Crystal  Space group  Case  Functional  Remark  ε(+/0) − Ev [eV]
cubic GaIn3O6  Ia-3  Cl dopant on an O site  ML-r2SCAN with HSE06 band edges  further charges may be stable  2.7